Estimated by a model fitted to DFT

With surrogate HSE06, we obtain for a B_Si substitution next to a Co atom occupying a C site in 3C-SiC (remark: shallow levels aren't counted) a +2/+1 level below the conduction band minimum of 1.26 eV. Calculations on the gallium vacancy next to an extra, interstitial iron atom in CuAu-I ordered InGaAs2 (an ordered alloy) with ML-predicted HSE06 yield a binding energy (positive if they attract) (v_Ga(-2) + Fe_i(+1) → v_Ga–Fe_i(-1)) of 1.53 eV. With estimated HSE06, we obtain for La substituting for W next to Sn substituting for W in bulk 2H-WS2 an energy gain upon La_W(0) + Sn_W(0) → La_W–Sn_W(0) of 0.81 eV. With surrogate r2SCAN, we obtain for C(N) diffusing via V(N), q = -2 in AlN (wurtzite) a migration barrier of 4.78 eV. With ML-estimated HSE06, we obtain for a carbon atom occupying a hafnium site paired with silicon at a hafnium site in m-HfO2 (remark: shallow levels aren't counted) a transition level below conduction band (-2/-3) of 0.8 eV. With ML-predicted HSE06, we obtain for the 1NN complex of Ga occupying one Al site with As occupying one Al site in alpha-Al2O3 [R-3c] a binding energy (positive if they attract) (Fermi level at mid-gap) of -0.01 eV. Calculations on a nearest-neighbor pair of Mo replacing a Ga atom and Al substituting for Ga in β-Ga2O3 with surrogate HSE06 yield a binding energy (positive if they attract) (Al_Ga(0) + Mo_Ga(+1) → Al_Ga–Mo_Ga(+1)) of -0.02 eV. Calculations on Al on the Ge site paired with C in place of one O atom in quartz-type GeO2 with surrogate HSE06 (remark: shallow levels aren't counted) yield a transition level above valence band (+1/0) of 3.25 eV.